Estimates for ideal, clean interfaces

Os (0001) coating on TiO2 (110) (rutile structure); ML-r2SCAN+rVV10 (remark: this method failed a lab check: a work of adhesion's change between two substrates); ideal work of separation (W_sep): 1.37 J/m²
P63/mmc CuS(0001) on Fm-3m Rh(111); ML-r2SCAN+rVV10; separation work: 2.31 J/m²
P21/c Ag2SiS3(10-1) on Pbam Pb3O4(110); ML-r2SCAN+rVV10; separation work: 0.4 J/m²
hexagonal NiAs (10-11) on Mn5Si3-type Y5Si3 (10-10); ML-r2SCAN+rVV10; separation work: 3.3 J/m²
hexagonal SrIn2P2 (0001) on cubic BeS (111)B; ML-r2SCAN+rVV10; separation work: 0.93 J/m²
Pa-3 PtAs2(110) on Pnma SrZrO3(001); ML-r2SCAN+rVV10; separation work: 1.24 J/m²
trigonal Ti3O (0001) on pyrite-type RuTe2 (111); ML-r2SCAN+rVV10 (remark: this method failed a lab check: work of separation); separation work: 3.47 J/m²
Pm-3m FeNi3(111) on Pm-3m NbRh3(111); ML-r2SCAN+rVV10; separation work: 4.56 J/m²
cubic LaMg (110) on orthorhombic PbZrO3 (001); ML-r2SCAN+rVV10 (remark: this method failed a lab check: work of separation); separation work: 1.56 J/m²
orthorhombic Ca2SnO4 (101) on tetragonal AlGaAs2 (100) [zincblende (110)]; ML-r2SCAN+rVV10; separation work: 1.37 J/m²
Pnma TiSi(210) on Fm-3m Rb2TeCl6(100); ML-r2SCAN+rVV10 (remark: this method failed a lab check: work of separation); separation work: 0.4 J/m²
Sc (0001) coating on Ta-terminated TaB2 (0001) (aluminium diboride structure); ML-r2SCAN+rVV10 (remark: this method has passed no lab check, and failed one on pairs that react); ideal work of separation (W_sep): 3.7 J/m²
fcc Ni (111) on bcc V (100); ML-r2SCAN+rVV10; separation work: 4.77 J/m²
CrB-type NiB (110) on cubic C (110); ML-r2SCAN+rVV10 (remark: this method failed a lab check: work of separation); separation work: 4.33 J/m²
cubic ScPt (110) on tetragonal Pd4Se (100); ML-r2SCAN+rVV10; separation work: 3.61 J/m²
cubic CsCl (110) on trigonal La2O2S (01-11); ML-r2SCAN+rVV10; separation work: 0.34 J/m²
Ag(111) on LiGaO2(010) (β-NaFeO2 structure); ML-r2SCAN+rVV10 (remark: this method failed a lab check: a work of adhesion's change between two substrates); ideal work of separation (W_sep): 0.86 J/m²
Fm-3m Ca(111) on P4/mbm KAlF4(001); ML-r2SCAN+rVV10 (remark: this method failed a lab check: work of separation); separation work: 0.07 J/m²
orthorhombic Ir3Si4 (100) on rhombohedral MoB2 (10-11); ML-r2SCAN+rVV10; separation work: 3.94 J/m²
P63/mmc Ti2GaC(10-10) on Im-3m W(110); ML-r2SCAN+rVV10; separation work: 3.34 J/m²
cubic LaRu2 (100) on tetragonal Cr5B3 (001); ML-r2SCAN+rVV10; separation work: 4.66 J/m²
cubic YZn (110) on hexagonal Tc (0001); ML-r2SCAN+rVV10; separation work: 3.57 J/m²
cubic ZnSe (100) on TiSi2-type RuAl2 (001); ML-r2SCAN+rVV10; separation work: 1.1 J/m²
R-3m Bi(01-12) on I41/amd Sn(110); ML-r2SCAN+rVV10; separation work: 0.84 J/m²